At the ML-r2SCAN level, trivanadium tetrasulfide in P6_3/m, no. 176 shows a ρ(300 K) of 208 μΩ·cm.
According to ML-HSE06, an As monovacancy (V_As) in ZnSiAsP in I2_12_12_1, no. 24 (remark: further charges may be stable) has a (1+/0) donor level above the valence band of 0.69 eV.
According to ML-HSE06 with spin–orbit coupling, the In0.5Ga0.5Sb–Al0.75Ga0.25As0.25Sb0.75 heterointerface, pseudomorphic on In0.625Al0.375As(001) (remark: this method failed a lab check) has a valence band step from the second layer to the first layer of 0.72 eV.
According to ML-r²SCAN+rVV10 with HSE06 band edges, the α-Ta(110)/tetragonal CuAlS2(110) contact (remark: this method failed a lab check) has an n-type barrier height of 1.08 eV.